formula & space group & functional & predicted direct gap E$_g$^dir [eV] \\
\hline
CdInGaSnN4 & Pc & ML-r2SCAN+rVV10 & 0.51 \\
La$_6$Y$_4$Te$_5$Se$_{10}$ & C2/m, monoclinic & ML-rev-vdW-DF2 & 1.19 \\